Estimates for ideal, clean interfaces

Compound, Theory, Remark, Work of separation W_sep [J/m^2]
Pm-3m Ba3SnO(110) on Fm-3m LaN(100), surrogate r²SCAN+rVV10, this method failed a lab check: work of separation, 0.49
Fm3̄m Au (111) with a P6/mmm YB₂ (112̄0) overlayer, surrogate r²SCAN+rVV10, -, 2.94